Estimates for ideal, clean interfaces

[ML-r2SCAN+rVV10] YSb(100)/TiRu(100): work of separation = 3.57 J m⁻²